KMo5O13 (space group P21); ML-r2SCAN+U (remark: without LO-TO splitting); ω_max(Γ) 887 cm-1
CuTa2O6 (space group Pbcn); ML-r2SCAN+U (remark: without LO-TO splitting); ω_max(Γ) 908 cm-1
Sc6TeS5O26 (space group I4_132, cubic); ML-DFT (r2SCAN) (remark: without LO-TO splitting); ω_max(Γ) 1181 cm-1
K4Cu3MgF12 (space group Cmmm); ML-r2SCAN+U (remark: without LO-TO splitting); ω_max(Γ) 556 cm-1
HfO(TeO3) (space group C2/c); ML-r2SCAN+D4 (remark: without LO-TO splitting); ω_max(Γ) 802 cm-1
MnCu3Ge6Pb2O18 (space group C2/m, monoclinic); ML-r2SCAN+U (remark: without LO-TO splitting); ω_max(Γ) 838 cm-1
Ba6Ra3Zr8SnO27 (space group C2/c, monoclinic); ML-r2SCANh (remark: without LO-TO splitting); ω_max(Γ) 798 cm-1
Mg2TiO4 (space group Fd-3m, cubic); ML-r2SCAN+U (remark: without LO-TO splitting); ω_max(Γ) 785 cm-1
KNaP2H4O8 (space group Pna21); ML-DFT (r2SCAN) (remark: without LO-TO splitting); ω_max(Γ) 3218 cm-1
AuCrAsO (space group P4/nmm); ML-DFT (r2SCAN) (remark: without LO-TO splitting); ω_max(Γ) 495 cm-1
B4O3S (space group P6_3mc, hexagonal); ML-r2SCAN+rVV10 (remark: without LO-TO splitting); ω_max(Γ) 1340 cm-1
CaMnV2O7 (space group C2); ML-r2SCAN+U (remark: without LO-TO splitting); ω_max(Γ) 905 cm-1
KScTe2 (space group P63/mmc); ML-r2SCANh (remark: without LO-TO splitting); ω_max(Γ) 248 cm-1
Cs2NaCoF6 (space group P2, monoclinic); ML-r2SCAN+U (remark: without LO-TO splitting); ω_max(Γ) 512 cm-1
ordered DyAs0.5Sb0.5 (space group R3m, rhombohedral); ML-HSE06+D3 (remark: without LO-TO splitting); ω_max(Γ) 186 cm-1
K2CeMgS4 (space group P2/m, monoclinic); ML-r2SCAN+rVV10 (remark: without LO-TO splitting); ω_max(Γ) 321 cm-1